Estimated by a model fitted to DFT

When Li on Zn's site next to Y on Ga's site in crystalline InGaZnO4, with Ga and Zn ordered in rows is calculated with surrogate HSE06 (remark: shallow levels aren't counted), the +1/0 charge-state transition energy above the VBM is 0.31 eV.

When a C_Ge substitution paired with a Mg atom occupying a Ge site in quartz-type GeO2 is calculated with surrogate HSE06 (remark: shallow levels aren't counted), the ε(+2/+1) above the valence band maximum is 0.61 eV.

When Co at an interstitial site and the Sn_C substitutional defect side by side in 4H-SiC is calculated with estimated HSE06 (remark: shallow levels aren't counted), the +3/+2 ionization level above the VBM is 0.17 eV.

We ran ML-predicted HSE06 on Li on Zr's site next to Ti on Zr's site in monoclinic ZrO2 (remark: shallow levels aren't counted) and found that its -3/-4 ionization level above the VBM is 4.49 eV.

When substitutional Mn on the Ga sublattice paired with an Y_Ga substitution in wurtzite GaN in P63mc is calculated with estimated HSE06 (remark: shallow levels aren't counted), the +2/+1 ionization level above the VBM is 0.39 eV.

When Mn at an interstitial site as a nearest neighbour of Nb on the Hf sublattice in monoclinic HfO2 is calculated with ML-HSE06 (remark: shallow levels aren't counted), the transition level for +2/+1 relative to the VBM is 3.14 eV.

We ran ML-predicted HSE06 on Cl substituting for Si next to a Te atom occupying a Si site in silicon (remark: shallow levels aren't counted) and found that its +1/0 charge-state transition energy above the VBM is 1.03 eV.

When a complex of a Zr atom occupying an Al site and a Cr interstitial in α-Al2O3 is calculated with ML-HSE06 (remark: shallow levels aren't counted), the transition level above valence band (+4/+3) is 1.16 eV.

When W at a site normally held by Ga adjacent to the Na interstitial in beta-Ga2O3 is calculated with ML-HSE06 (remark: shallow levels aren't counted), the energy of the +2/+1 transition above the valence band top is 3.13 eV.